# A fitted model's guesses for real and hypothetical materials (not calculations)

ScCo₂In₂ (Pmmn) was studied in ML-r2SCAN, where its ħω_p equals 2.45 eV.
Within ML-r2SCAN, LaMgAg₄Al₂ (R3̄m) is found to have a ħω_p of 5.14 eV.
Within ML-r2SCAN+rVV10, Y8Si3AsTe4 (R-3m) is found to have a ħω_p of 2.81 eV.
Within ML-r2SCAN, CaLaPd (Amm2) is found to have a ħω_p of 2.60 eV.